C12H10CrO6 (P21), (10-1) surface
functional: ML-r2SCAN meta-GGA
ionization potential: 5.1 eV

Mg3NiO4 (Pm-3m), (110) surface
functional: ML-GGA-PBEsol
ionization potential: 4.6 eV

Ca1 I1 Mn1 N1 (001) surface (P1)
functional: ML-r2SCAN+rVV10
ionization potential: 4.7 eV

Ba1 Be1 O2 (110) surface (I-42d)
functional: ML-r2SCAN meta-GGA
ionization potential: 3.7 eV

Ga1 I4 Sc1 (11-1) surface (C2/m)
functional: ML-r2SCAN+rVV10
ionization potential: 5.5 eV

S5 Y2 Zr1 (010) surface (Cmcm)
functional: ML-r2SCAN meta-GGA
ionization potential: 6.7 eV

copper antimony disulfide (CuSbS2) (Pna2_1), (010)-oriented surface
functional: ML-r2SCAN+rVV10
ionization potential: 5.0 eV

P1 Rh1 Se1 (100) surface (P2_1/c)
functional: ML-r2SCAN meta-GGA
ionization potential: 5.4 eV

barium cerate (BaCeO3) (Imma), (100)-oriented surface
functional: ML-r2SCAN+D4
ionization potential: 5.2 eV

S6 Sr1 Ta2 (131) surface (C2/m)
functional: ML-r2SCAN+rVV10
ionization potential: 6.1 eV

Be2 Hg3 Mg4 S7 Te2 (011) surface (P2_1/c)
functional: ML-r2SCAN meta-GGA
ionization potential: 5.9 eV

Ge1 Mg5 S1 Se5 (110) surface (Pnc2)
functional: ML-r2SCAN+rVV10
ionization potential: 5.4 eV

Mg3ZnO4 (Cm), (021) surface
functional: ML-r2SCAN meta-GGA
ionization potential: 5.7 eV

Cl2 S2 V1 (1-10) surface (P-1)
functional: ML-r2SCAN meta-GGA
ionization potential: 6.1 eV

B3 F3 Li2 O4 (001) surface (P2_12_12_1)
functional: ML-r2SCAN meta-GGA
ionization potential: 7.9 eV

As2 Be1 Ge3 (001) surface (I-4m2)
functional: ML-r2SCAN meta-GGA
ionization potential: 4.9 eV